Estimates for ideal, clean interfaces

We ran ML-estimated r2SCAN+rVV10 on Ti$_{6}$O(10$\bar{1}$0) with a Ta$_{2}$N(10$\bar{1}$0) overlayer and found that its work of separation W$_{sep}$ is 5.99 J/m^2.
We ran ML-estimated r2SCAN+rVV10 on Ru$_{7}$B$_{3}$(10$\bar{1}$0) with a LaSn$_{3}$(100) overlayer and found that its work of separation W$_{sep}$ is 3.17 J/m^2.
When B-terminated HfB$_{2}$(0001) with a Pt(111) overlayer is calculated with ML-estimated r2SCAN+rVV10 (remark: this method has passed no lab check, and failed one on pairs that react), the work of separation W$_{sep}$ is 4.52 J/m^2.
We ran ML-estimated r2SCAN+rVV10 on Fm-3m TaN(100) on P63/mmc Ta2GaC(0001) and found that its work of separation W$_{sep}$ is 4.04 J/m^2.
We ran ML-estimated r2SCAN+rVV10 on TmNiSb(110) with a PrMg$_{2}$(110) overlayer (remark: this method failed a lab check: work of separation) and found that its work of separation W$_{sep}$ is 2.14 J/m^2.
When Sb$_{2}$Te$_{3}$(0001) with a PtSe$_{2}$(0001) overlayer is calculated with ML-estimated r2SCAN+rVV10 (remark: this method failed a lab check: work of separation), the work of separation W$_{sep}$ is 0.31 J/m^2.
When ZnCl$_{2}$(010) with a NbRu(110) overlayer is calculated with ML-estimated r2SCAN+rVV10 (remark: this method failed a lab check: work of separation), the work of separation W$_{sep}$ is 1.65 J/m^2.
When Cd(0001) with an YGa$_{2}$(10$\bar{1}$1) overlayer is calculated with ML-estimated r2SCAN+rVV10, the work of separation W$_{sep}$ is 1.48 J/m^2.
When Pt$_{3}$Si(11$\bar{1}$) with a TiAl(110) overlayer is calculated with ML-estimated r2SCAN+rVV10, the work of separation W$_{sep}$ is 4.28 J/m^2.
We ran ML-estimated r2SCAN+rVV10 on Mg(0001) with a ScB$_{12}$(111) overlayer and found that its work of separation W$_{sep}$ is 4.17 J/m^2.
When cubic CuI(110) with an InGaN$_{2}$(100) [wurtzite (11-20)] overlayer is calculated with ML-estimated r2SCAN+rVV10, the work of separation W$_{sep}$ is 0.82 J/m^2.
When SrF$_{2}$(111) with a Nb(110) overlayer is calculated with ML-estimated r2SCAN+rVV10 (remark: this method failed a lab check: a work of adhesion's change between two substrates), the work of separation W$_{sep}$ is 0.59 J/m^2.
We ran ML-estimated r2SCAN+rVV10 on Cd(0001) on Bi2O3(010) (bismite structure) (remark: this method failed a lab check: a work of adhesion's change between two substrates) and found that its work of separation W$_{sep}$ is 0.47 J/m^2.
When Zr$_{3}$Te(101) with a BaNbO$_{3}$(110) overlayer is calculated with ML-estimated r2SCAN+rVV10, the work of separation W$_{sep}$ is 1.59 J/m^2.
When MgH$_{2}$(100) with a Bi$_{2}$Sn$_{2}$O$_{7}$(110) overlayer is calculated with ML-estimated r2SCAN+rVV10, the work of separation W$_{sep}$ is 0.83 J/m^2.
We ran ML-estimated r2SCAN+rVV10 on MgSiN$_{2}$(100) with an Y(0001) overlayer (remark: this method failed its lab check) and found that its work of separation W$_{sep}$ is 2.47 J/m^2.
When YAlO$_{3}$(001) with a TiAl(101) overlayer is calculated with ML-estimated r2SCAN+rVV10 (remark: this method failed a lab check: a work of adhesion's change between two substrates), the work of separation W$_{sep}$ is 1.7 J/m^2.
When MoSi$_{2}$(001) with a RuAl(110) overlayer is calculated with ML-estimated r2SCAN+rVV10 (remark: this method has passed no lab check, and failed one on pairs that react), the work of separation W$_{sep}$ is 4.2 J/m^2.
When Zn$_{2}$V$_{2}$O$_{7}$(110) with a NiSb(10$\bar{1}$0) overlayer is calculated with ML-estimated r2SCAN+rVV10 (remark: this method failed a lab check: work of separation), the work of separation W$_{sep}$ is 0.43 J/m^2.
We ran ML-estimated r2SCAN+rVV10 on TbMg(110) with an YCo$_{5}$(10$\bar{1}$0) overlayer and found that its work of separation W$_{sep}$ is 3.26 J/m^2.
When ZrB$_{12}$(110) with a TiGa$_{3}$(112) overlayer is calculated with ML-estimated r2SCAN+rVV10, the work of separation W$_{sep}$ is 3.08 J/m^2.
We ran ML-estimated r2SCAN+rVV10 on Hf$_{5}$Te$_{4}$(100) with a Mo$_{3}$Ge(100) overlayer and found that its work of separation W$_{sep}$ is 2.12 J/m^2.
When AuSn$_{4}$(001) with an Os(10$\bar{1}$0) overlayer is calculated with ML-estimated r2SCAN+rVV10, the work of separation W$_{sep}$ is 2.87 J/m^2.
We ran ML-estimated r2SCAN+rVV10 on In$_{2}$O$_{3}$(110) with an YAlO$_{3}$(100) overlayer and found that its work of separation W$_{sep}$ is 1.99 J/m^2.
We ran ML-estimated r2SCAN+rVV10 on TlBiTe$_{2}$(0001) with a hexagonal CdSe(11$\bar{2}$0) overlayer and found that its work of separation W$_{sep}$ is 0.33 J/m^2.
We ran ML-estimated r2SCAN+rVV10 on P6/mmm LaCu2(10-11) on Fm-3m SrS(100) (remark: this method failed a lab check: work of separation) and found that its work of separation W$_{sep}$ is 0.75 J/m^2.
We ran ML-estimated r2SCAN+rVV10 on Pb(100) with a Ti$_{2}$AlC(0001) overlayer and found that its work of separation W$_{sep}$ is 2.61 J/m^2.
We ran ML-estimated r2SCAN+rVV10 on SnF$_{3}$(100) with a Ni$_{3}$S$_{2}$(10$\bar{1}$1) overlayer (remark: this method failed a lab check: work of separation) and found that its work of separation W$_{sep}$ is 0.43 J/m^2.
When ZnSiN$_{2}$(010) with a NdPt$_{2}$(110) overlayer is calculated with ML-estimated r2SCAN+rVV10 (remark: this method failed a lab check: work of separation), the work of separation W$_{sep}$ is 2.28 J/m^2.
We ran ML-estimated r2SCAN+rVV10 on InTaO$_{4}$(010) with a body-centered cubic W(110) overlayer (remark: this method failed a lab check: work of separation) and found that its work of separation W$_{sep}$ is 2.15 J/m^2.
We ran ML-estimated r2SCAN+rVV10 on Ga(100) with a TiB$_{2}$(0001) overlayer and found that its work of separation W$_{sep}$ is 3.9 J/m^2.
We ran ML-estimated r2SCAN+rVV10 on Pr$_{2}$O$_{2}$S(0001) with a cubic ZrO$_{2}$(110) overlayer and found that its work of separation W$_{sep}$ is 1.6 J/m^2.